crystal; space group; method; interband ε2 at 1.5 eV
LaPdSrN; P4/nmm; ML-r2SCAN meta-GGA; 11.2
Ba2 Ni2 Zn3; C2/m, No. 12; ML-r2SCAN meta-GGA; 19.0
Ca6 Cu2 Nb1; Fmmm, No. 69; ML-r2SCAN meta-GGA; 19.0
Pd1 Rh2 Sc4 Zn1; R-3m, No. 166; ML-r2SCAN meta-GGA; 9.0
Ge2 Nb1 Th5; P-4m2, No. 115; ML-r2SCAN meta-GGA; 37.9
Mg12Al2In6BAu2; Cm; ML-r2SCAN meta-GGA; 42.3
SrCaAu4; Immm; ML-r2SCAN meta-GGA; 7.5
LaAs2; Pnma; ML-r2SCAN meta-GGA; 10.7